Rough figures, taken from calculations and perturbed at random

Task: estimate the approximate HSE06 hybrid DFT result for the Sr–F complex (Sr_Hf–F_O) in monoclinic hafnium(IV) oxide (P21/c) (remark: the host may rearrange around Sr_Hf(0)).
Answer: E_b for neutral defects (positive = bound) 4.48 eV